* Mg<sub>2</sub>SrI<sub>2</sub>O<sub>8</sub> in C222<sub>1</sub>: ML-r2SCAN shifted to the HSE06 gap Δn(λ → ∞) 0.09
* Nb<sub>2</sub>SnSrO<sub>8</sub> in P-3m1: ML-r2SCAN shifted to the HSE06 gap Δn(λ → ∞) 0.06
* NaBeSb in Cmce: ML-r2SCAN shifted to the HSE06 gap Δn(λ → ∞) 0.3
* MoMgF<sub>6</sub> in P-31c: ML-r2SCAN+U shifted to the HSE06 gap Δn(λ → ∞) 0.013
* CsTa3O6(SeO3)2 in P-3m1: ML-r2SCAN shifted to the HSE06 gap Δn(λ → ∞) 0.13
* Al6Ni4Te2Se3O30 in P-31m: ML-r2SCAN shifted to the HSE06 gap Δn(λ → ∞) 0.03
* Bi<sub>3</sub>Pb<sub>3</sub>Ge<sub>2</sub>SbO<sub>14</sub> in P321: ML-r2SCAN shifted to the HSE06 gap Δn(λ → ∞) 0.017
* GaLiOSe in P2<sub>1</sub>2<sub>1</sub>2: ML-r2SCAN shifted to the HSE06 gap Δn(λ → ∞) 0.12
* Li4BiZnO6 in C2: ML-r2SCAN shifted to the HSE06 gap Δn(λ → ∞) 0.4
* Ta2VZrO6 in R3: ML-r2SCAN+U shifted to the HSE06 gap Δn(λ → ∞) 0.12
* FeN<sub>2</sub>H<sub>6</sub>Co<sub>2</sub>O<sub>4</sub> in C2/c: ML-r2SCAN+U+rVV10 shifted to the HSE06 gap Δn(λ → ∞) 0.14
* Na2Ga3S3O in P-3m1: ML-r2SCAN+rVV10 shifted to the HSE06 gap Δn(λ → ∞) 0.11